Within ML-PBE0, KScMn2O6 (R-3) (remark: without LO-TO splitting) is found to have a highest zone-center phonon frequency of 694 cm-1.
Ba4Mg3Sc4NiF28 (No. 14) was studied in ML-r2SCAN+U (remark: without LO-TO splitting), where its highest zone-center phonon frequency equals 595 cm-1.
KSr2Ti2OsO9 (No. 99) was studied in ML-r2SCAN+U (remark: without LO-TO splitting), where its highest zone-center phonon frequency equals 834 cm-1.
Within ML-r2SCAN+rVV10, AgB2TaO6 (No. 15) (remark: without LO-TO splitting) is found to have a highest zone-center phonon frequency of 1316 cm-1.
Within ML-r²SCAN, CaNb2O6 (C2/c) (remark: without LO-TO splitting) is found to have a highest zone-center phonon frequency of 869 cm-1.
Rb2U2O7 (No. 12) was studied in ML-r2SCANh (remark: without LO-TO splitting), where its highest zone-center phonon frequency equals 828 cm-1.
Within ML-r2SCAN+rVV10, Cs3NdAs2S8 (No. 15) (remark: without LO-TO splitting) is found to have a highest zone-center phonon frequency of 458 cm-1.
Al35N36H3 (No. 156) was studied in ML-r²SCAN (remark: without LO-TO splitting), where its highest zone-center phonon frequency equals 1481 cm-1.
Within ML-r2SCANh, CaSiO3 (No. 14) (remark: without LO-TO splitting) is found to have a highest zone-center phonon frequency of 1095 cm-1.
Within ML-r²SCAN, Cs2KSiF7 (No. 127) (remark: without LO-TO splitting) is found to have a highest zone-center phonon frequency of 732 cm-1.
Within ML-r2SCANh, HoAgS2 (No. 113) (remark: without LO-TO splitting) is found to have a highest zone-center phonon frequency of 323 cm-1.
Within ML-r²SCAN, Ca4GeSiO8 (No. 63) (remark: without LO-TO splitting) is found to have a highest zone-center phonon frequency of 907 cm-1.
Ag2AuInS4 (No. 121) was studied in ML-r²SCAN (remark: without LO-TO splitting), where its highest zone-center phonon frequency equals 324 cm-1.
LaPd2PuO6 (No. 146) was studied in ML-r2SCAN+U (remark: without LO-TO splitting), where its highest zone-center phonon frequency equals 585 cm-1.
Li4In3BiPbO10 (No. 62) was studied in ML-r²SCAN (remark: without LO-TO splitting), where its highest zone-center phonon frequency equals 629 cm-1.
Na2MgZr (R3) was studied in ML-r2SCAN+rVV10 (remark: without LO-TO splitting), where its highest zone-center phonon frequency equals 278 cm-1.